| formula | space group | system | theory | formation energy of a pair of neighbouring anti-site defects [eV] |
|---|---|---|---|---|
| hexagonal Zn4FeGaO7 | No. 194 | Ga and Zn on each other's sites, charge: 0 | ML-DFT-r2SCAN | -0.16 |
| triclinic Ba2Nb3Cr4SbO18 | No. 1 | Cr and Sb on each other's sites, charge: 0 | ML-r2SCAN+U | 0.72 |
| monoclinic Ge2Ti7O6 | No. 12 | Ge and Ti on each other's sites, charge: 0 | ML-DFT-r2SCAN | 4.21 |
| orthorhombic Na2ZnF4 | No. 62 | Na and Zn on each other's sites, charge: 0 | ML-DFT-r2SCAN | 1.16 |